Properties predicted by machine learning for materials that may not exist (not calculations).

With ML-r2SCAN+rVV10 shifted to the HSE06 gap, we obtain for Rb2NpO2N4 (C2/m, monoclinic) an efficiency of an ideal solar cell 0.5 μm thick by direct absorption of 4.5 %.
With ML-r2SCAN+rVV10, we obtain for Cs2CuTaS4 (Fddd, orthorhombic) an isochoric specific heat at 298 K of 0.287 J/(g K).
With ML-r2SCAN+rVV10, we obtain for InPt2Se6 (C2/m, monoclinic) an interband ε2 (2 eV) of 12.1.
Calculations on C3H4CsN7O (P21) with ML-r2SCAN+rVV10 and r2SCAN yield a size of hydrostatic d of 1.23 pC/N.
Calculations on cubic KH(110)/cubic In2O3(100) with ML-r2SCAN+rVV10 yield a shortest distance across of 1.84 Å.
With ML-DFT (r2SCAN), we obtain for BaAg2In5 (Immm) a states at Fermi level with spin-orbit coupling of 0.329 per eV per atom.
With ML-DFT (r2SCAN), we obtain for YF3 (P-3c1, trigonal) an electron mass (in the ab plane) of 11.6 m_e.
Calculations on La2ScInO6 (P-1) with ML-r2SCAN shifted to the HSE06 gap yield an efficiency of an ideal solar cell 0.5 μm thick by direct absorption of 0.1 %.